Approximate values from a learned model for possibly hypothetical materials (not calculations)

| Compound | Space group | System | Method | Result |
|---|---|---|---|---|
| Tl2S3 | Cc | (010) surface | ML-r2SCAN+rVV10 | ionization potential (IP) 4.61 eV |
| Na15Sn4 | Im-3m | - | ML-r2SCAN | Drude plasma frequency 1.70 eV |